{"compound": "NbNi3 contact on 4H-SiC(0001)", "method": "ML-r²SCAN with HSE06 band edges", "remark": "this method failed a lab check", "electron injection barrier [eV]": 1.52}
{"compound": "Y3Au2 contact on α-Ga2O3(0001)", "method": "ML-r²SCAN with HSE06 band edges", "remark": "this method failed a lab check", "electron injection barrier [eV]": 0.00}
{"compound": "PtBi contact on ZnS(110)", "method": "ML-r²SCAN with HSE06 band edges", "remark": "this method failed a lab check", "electron injection barrier [eV]": 1.71}
{"compound": "YPt2 on α-Ga2O3(0001)", "method": "ML-r²SCAN with HSE06 band edges", "remark": "this method failed a lab check", "electron injection barrier [eV]": 0.35}
{"compound": "PdCu on Ga2AsSb(001)", "method": "ML-r²SCAN with HSE06 band edges", "remark": "this method failed a lab check", "electron injection barrier [eV]": 0.16}
{"compound": "Ti contact on 6H-SiC(0001)", "method": "ML-r²SCAN with HSE06 band edges", "remark": "this method failed a lab check", "electron injection barrier [eV]": 0.94}
{"compound": "TiC on Si(001), with segregated B", "method": "ML-r²SCAN with HSE06 band edges", "remark": "this method failed a lab check", "electron injection barrier [eV]": 0.43}
{"compound": "ZrCr2 contact on AlN(000-1)", "method": "ML-r²SCAN with HSE06 band edges", "remark": "this method failed a lab check", "electron injection barrier [eV]": 1.73}
{"compound": "YZn12 on GaN(000-1)", "method": "ML-r²SCAN with HSE06 band edges", "remark": "this method failed a lab check", "electron injection barrier [eV]": 1.27}
{"compound": "VGe2 contact on GaAs(100)", "method": "ML-r²SCAN with HSE06 band edges", "remark": "this method failed a lab check", "electron injection barrier [eV]": 0.66}
{"compound": "Ti2Pd contact on c-BN(001)", "method": "ML-r²SCAN with HSE06 band edges", "remark": "this method failed a lab check", "electron injection barrier [eV]": 3.02}
{"compound": "YAg contact on diamond(111)", "method": "ML-r²SCAN with HSE06 band edges", "remark": "this method failed a lab check", "electron injection barrier [eV]": 4.18}